# Neural-network predictions

## CdMgRb2Cl6 (space group R-3m), (12-32) surface plane
ML-r2SCAN+rVV10 results
ionization potential (IP): 7.04 eV

## SnAl2O5 (space group Cm), (010) surface plane
ML-r2SCAN meta-GGA results
ionization potential (IP): 7.04 eV

## In8Rb5B12C5N15 (space group P-1), (001) surface plane
ML-r2SCAN meta-GGA results
ionization potential (IP): 2.10 eV

## PbKCsCl6 (space group P312), (0001) surface plane
ML-r2SCAN+rVV10 results
ionization potential (IP): 7.03 eV

## HgCdSi2P4 (space group P2_1/m), (320) surface plane
ML-r2SCAN meta-GGA results
ionization potential (IP): 5.48 eV

## Pb2PoSe (space group R-3m), (10-17) surface plane
ML-r2SCAN+rVV10 results
ionization potential (IP): 4.64 eV

## AgSc31Se32S16 (space group C2/m), (110) surface
ML-r2SCAN meta-GGA results
ionization potential (IP): 5.72 eV

## CaS (space group Ama2), (100) surface plane
ML-r2SCAN meta-GGA results
ionization potential (IP): 5.05 eV

## W2NdPrN6 (space group P2_1/m), (001) surface plane
ML-GGA-PBEsol results
remark: 4f levels left out
ionization potential (IP): 5.72 eV

## AgCsS3 (space group C2/c), (010) surface plane
ML-r2SCAN+rVV10 results
ionization potential (IP): 4.11 eV

## Nb5TaK6O18 (space group Pmm2), (101) surface plane
ML-r2SCAN meta-GGA results
ionization potential (IP): 5.46 eV

## SrHfTeO6 (space group P-31c), (0001) surface
ML-r2SCAN meta-GGA results
ionization potential (IP): 5.15 eV